Within ML-r2SCAN+rVV10, Pb3Bi2Co6 in Cmcm (remark: without LO-TO splitting) is found to have a highest optical phonon frequency at Γ of 267 1/cm. Within ML-r2SCAN+rVV10, ordered NaYTe1.5S0.5 in C2 is found to have an isotopically pure average lattice thermal conductivity at 300 K (r2SCAN, BTE) of 1.43 W m⁻¹ K⁻¹. Within ML-r2SCAN+rVV10, Ca16Ti3SiN16 in P-1 is found to have a bulk modulus K of 94 GPa. Within ML-r2SCAN, CsCoTiOF5 in Imma is found to have an average electron effective mass of 10.1 m_0. RuTi in contact with a-ZrO2, with 2 O/nm² at the interface was studied in ML-r2SCAN (remark: a learned potential made the glass; this method failed a lab check), where its EWF equals 3.90 eV. Sc2TeS2 in Immm was studied in ML-r2SCAN, where its average electron effective mass equals 0.62 m_0. Within ML-r2SCAN, C8H8N6O3 in P-1 is found to have an optical dielectric constant calculated with r2SCAN of 2.99. Within ML-r2SCAN+rVV10 with HSE06 band edges, Sc (0001) bonded to Nb2O5 (110) is found to have a ΦBn of 0.31 eV. Ca2TaPt3Ge4 in P-4m2 was studied in ML-r2SCAN, where its estimated energy band gap equals 0.00 eV. The (102) surface of CoGaRhS4 in P4122 was studied in ML-r2SCAN, where its WF equals 5.44 eV. Within ML-r2SCAN+rVV10, amorphous SiBOxNy (Si:B = 86:14, O:N = 27:73) (remark: a learned potential made the glass) is found to have a formation energy E_f of -1.46 eV/atom. Zr3Ti3Ir16Al7 in P4/mmm was studied in ML-r2SCAN, where its estimated energy band gap equals 0.00 eV. Pb2CeCu2Se5 in C2/m was studied in ML-r2SCAN+rVV10, where its hole effective mass equals 1.15 m_0. Within ML-HSE06, on the structure from r2SCAN+rVV10, MoB2S4 in P-6m2 is found to have an ion-clamped dielectric constant from the HSE06 hybrid functional of 8.1. amorphous Si10As10Te80 was studied in ML-r2SCAN+rVV10 (remark: a learned potential made the glass), where its mass density (ρ) equals 5.27 g/cm3. An O-on-S antisite defect in Hf2OS3 in Cm (defect formation energy minimized over growth conditions) was studied in ML-r2SCAN+rVV10 with HSE06 band edges (remark: further charges may be stable), where its defect formation energy with EF halfway between the VBM and CBM equals 0.61 eV.